Surrogate-model predictions

When the Ge(110)/TiNiSn(100) interface is calculated with ML-predicted r²SCAN+rVV10, the interface separation energy is 2.31 J/m^2. We ran ML-predicted r²SCAN+rVV10 on I4/mmm NbGa3(112) on P4/nmm PrOI(001) (remark: this method failed a lab check: work of separation) and found that its interface separation energy is 0.31 J/m^2. When the NiGe(111) (MnP type)/Pt(111) interface is calculated with ML-predicted r²SCAN+rVV10 (remark: this method has passed no lab check, and failed one on pairs that react), the work of interfacial separation per unit area is 3.87 J/m^2. When the TiRe(100)/IrO2(100) interface is calculated with ML-predicted r²SCAN+rVV10, the interface separation energy is 5.51 J/m^2. We ran ML-predicted r²SCAN+rVV10 on the HfB2(0001)/TiAl(001) interface and found that its interface separation energy is 7.26 J/m^2. When Im-3m Na(110) on Pnma Sb2Se3(100) is calculated with ML-predicted r²SCAN+rVV10 (remark: this method failed a lab check: work of separation), the interface separation energy is 0.9 J/m^2. We ran ML-predicted r²SCAN+rVV10 on the HfMo2(111)/K(110) interface and found that its interface separation energy is 1.21 J/m^2. When the TaC(100)/BaS3(001) interface is calculated with ML-predicted r²SCAN+rVV10 (remark: this method failed a lab check: work of separation), the interface separation energy is 0.85 J/m^2. We ran ML-predicted r²SCAN+rVV10 on Pnma ZrGe(001) on P-3m1 MgAl2C2(0001) (remark: this method failed a lab check: work of separation) and found that its interface separation energy is 1.4 J/m^2. We ran ML-predicted r²SCAN+rVV10 on the YGa2(11-20)/Sr2GeSe4(100) interface (remark: this method failed a lab check: work of separation) and found that its interface separation energy is 1 J/m^2. We ran ML-predicted r²SCAN+rVV10 on the YGe3(010)/BiTi8O7(010) interface and found that its interface separation energy is 2.05 J/m^2. When the NbAs2(20-1)/RbO(011) interface is calculated with ML-predicted r²SCAN+rVV10 (remark: this method failed a lab check: work of separation), the interface separation energy is 0.56 J/m^2. We ran ML-predicted r²SCAN+rVV10 on the GaP(111)B/BaF2(111) interface and found that its interface separation energy is 0.53 J/m^2. We ran ML-predicted r²SCAN+rVV10 on the MgF2(101) (rutile type)/Cu(111) interface (remark: this method failed a lab check: a work of adhesion's change between two substrates) and found that its work of interfacial separation per unit area is 0.48 J/m^2. We ran ML-predicted r²SCAN+rVV10 on the ZrSi2(010)/Ni3Sn4(001) interface and found that its interface separation energy is 2.45 J/m^2. When the Bi2Ir2O7(100)/WB(001) interface is calculated with ML-predicted r²SCAN+rVV10, the interface separation energy is 2.35 J/m^2. We ran ML-predicted r²SCAN+rVV10 on the Bi2Ir2O7(110)/YRh2(110) interface and found that its interface separation energy is 3.24 J/m^2. We ran ML-predicted r²SCAN+rVV10 on the Ba3As2O8(0001)/Rb2HgO2(001) interface and found that its interface separation energy is 0.48 J/m^2. We ran ML-predicted r²SCAN+rVV10 on Fd-3m HfW2(100) on I4/mmm WSi2(110) and found that its interface separation energy is 4.63 J/m^2. We ran ML-predicted r²SCAN+rVV10 on the Cu6Sn5(100)/NiAl(110) interface and found that its interface separation energy is 2.1 J/m^2. When the Nb(110)/trigonal SiO2(10-10) interface is calculated with ML-predicted r²SCAN+rVV10 (remark: this method failed a lab check: work of separation), the interface separation energy is 3.36 J/m^2. When P63/mmc Zr2InN(0001) on Fd-3m SrPd2(110) is calculated with ML-predicted r²SCAN+rVV10, the interface separation energy is 3.36 J/m^2. When the HfB12(110)/LaMg3(110) interface is calculated with ML-predicted r²SCAN+rVV10, the interface separation energy is 4.01 J/m^2. We ran ML-predicted r²SCAN+rVV10 on the LiPb(11-20)/δ-NbN(100) interface and found that its interface separation energy is 1.12 J/m^2. When P4/mmm NbRu(110) on R-3m PtCoO2(11-20) is calculated with ML-predicted r²SCAN+rVV10, the interface separation energy is 4.13 J/m^2. When the YSi(010)/Fe(100) interface is calculated with ML-predicted r²SCAN+rVV10, the interface separation energy is 2.46 J/m^2. When the Sn-terminated CaSnO3(010) (orthorhombic perovskite type)/Ti(0001) interface is calculated with ML-predicted r²SCAN+rVV10 (remark: this method failed a lab check: a work of adhesion's change between two substrates), the work of interfacial separation per unit area is 5.39 J/m^2. We ran ML-predicted r²SCAN+rVV10 on the MgAg(100)/BaSiF6(11-20) interface (remark: this method failed a lab check: work of separation) and found that its interface separation energy is 0.56 J/m^2. We ran ML-predicted r²SCAN+rVV10 on the AlB2-type YSi2(11-20)/Mn2Au(110) interface and found that its interface separation energy is 2.2 J/m^2. We ran ML-predicted r²SCAN+rVV10 on the W5Si3(100)/BaS3(001) interface (remark: this method failed a lab check: work of separation) and found that its interface separation energy is 1.94 J/m^2. When the MoSi-terminated Mo3Si(001) (A15 type)/Rh(001) interface is calculated with ML-predicted r²SCAN+rVV10 (remark: this method has passed no lab check, and failed one on pairs that react), the work of interfacial separation per unit area is 5.08 J/m^2. When the V(110)/Cu2CdSiTe4(001) interface is calculated with ML-predicted r²SCAN+rVV10 (remark: this method failed a lab check: work of separation), the interface separation energy is 2.2 J/m^2.